# Values estimated by a neural network

## Y4Si12O5 (space group P-3m1), (10-12) surface
ML-r²SCAN results
surface energy per unit area: 1.32 J m⁻²

## (10-1)-oriented BaCaSiO4 surface (space group P21/c)
ML-r²SCAN results
surface energy per unit area: 0.81 J m⁻²

## PbScPuO6 (space group P-31c), (10-12) surface
ML-r²SCAN results
surface energy per unit area: 0.56 J m⁻²

## (001)-oriented TlBa2BiO5 surface (space group Immm)
ML-r2SCAN+rVV10 results
surface energy per unit area: 0.73 J m⁻²

## (102)-oriented CsCaBi surface (space group Pnma)
ML-r2SCAN+rVV10 results
surface energy per unit area: 0.44 J m⁻²

## (201)-oriented Y2Pt3Ni5 surface (space group C2/m)
ML-r²SCAN results
surface energy per unit area: 1.84 J m⁻²

## (001)-oriented GdNiB2 surface (space group Pnma)
ML-r²SCAN results
surface energy per unit area: 1.88 J m⁻²

## (0001)-oriented VFe4Co3 surface (space group R-3m)
ML-r²SCAN results
surface energy per unit area: 2.74 J m⁻²

## (100)-oriented LaMn4Cr2Ga7 surface (space group P-42m)
ML-r²SCAN results
surface energy per unit area: 1.22 J m⁻²

## (100)-oriented CaPd7 surface (space group Fm-3m)
ML-r²SCAN results
surface energy per unit area: 1.48 J m⁻²

## (11-23)-oriented Ba2ScGe2 surface (space group R-3m)
ML-r²SCAN results
surface energy per unit area: 0.46 J m⁻²

## (201)-oriented Mo15InB16 surface (space group C2)
ML-r²SCAN results
surface energy per unit area: 2.37 J m⁻²

## (100)-oriented HfRhCuIn surface (space group F-43m)
ML-r²SCAN results
surface energy per unit area: 1.91 J m⁻²

## PtZn2WRu4 (space group I4/mmm), (001) surface
ML-r²SCAN results
surface energy per unit area: 2.14 J m⁻²

## (02-1)-oriented La7Mn3Si5Ni3Ge3 surface (space group P-1)
ML-r²SCAN results
surface energy per unit area: 1.13 J m⁻²

## (101)-oriented Ba3Sn2As2 surface (space group P21/m)
ML-r²SCAN results
surface energy per unit area: 0.47 J m⁻²